P63/m Si3N4(11-20) on P63/mmc Al5C3N(0001) by ML-r²SCAN+rVV10 with HSE06 band edges => valence band offset ΔEv (positive if lower in Al5C3N) -1.31 eV
NaBiMo2O8 (F222, No. 22) by ML-HSE06 => predicted VBM–CBM gap 4.04 eV
amorphous Al0.8Sr0.2O1.02N0.25 gate dielectric on GaN by ML-r²SCAN with hybrid band edges (remark: a learned potential made the glass; this method failed a lab check) => conduction band offset (barrier for electrons) 2.04 eV
zinc gallium telluride (ZnGa2Te4) (Pmn21, No. 31) by ML-r²SCAN+rVV10 => ΔHf -0.43 eV atom⁻¹
Ir(111) on VSi2(0001) (C40 structure) by ML-r²SCAN+rVV10 (remark: this method failed a lab check) => work of interfacial separation per unit area 5.18 J/m²
C in Pt at 500 K by ML-r2SCAN => Gibbs free energy of grain boundary segregation -0.37 eV
Sc2Cr3Te12 (101) (P-421c, No. 114) by ML-r2SCAN => OOH adsorption energy (r2SCAN) 3.10 eV
C8H10BLiO10 (-111) (P-1, No. 2) by ML-r²SCAN+rVV10 => ionization potential (IP) 6.21 eV
Sr4HfZr3O12 (I4mm, No. 107) by ML-r2SCAN => electron effective mass m* 0.63 m0
amorphous Se-Ge-S-Te (21 at.% Ge, 21 at.% S and 9 at.% Te, balance Se) by ML-r²SCAN+rVV10 (remark: a learned potential made the glass) => formation energy relative to the pure elements -0.12 eV atom⁻¹
Sc3IrNi2 (Cmmm, No. 65) by ML-r2SCAN => predicted VBM–CBM gap 0.00 eV
ZnTe(001)–Y2C interface by ML-r2SCAN => interface energy per unit area -1.06 J/m²